La3S2Sn [Cmmm] / ML-r²SCAN / reflectivity (633 nm) 37 %
Ni5AlPb2 [I4/mmm] / ML-r²SCAN / reflectivity (633 nm) 63 %
SrAg2Zn3 [P6/mmm] / ML-r²SCAN / reflectivity (633 nm) 77 %
MgPtPd4Al2 [P4/mmm] / ML-r²SCAN / reflectivity (633 nm) 64 %
Mg2PdIn3 [P63/mmc] / ML-r²SCAN / reflectivity (633 nm) 75 %
Y2Ni6Rh [P6222] / ML-r²SCAN / reflectivity (633 nm) 62 %
La6Rh4Mg [P2/m] / ML-r²SCAN / reflectivity (633 nm) 51 %
Hf3Bi [Imm2] / ML-r²SCAN / reflectivity (633 nm) 53 %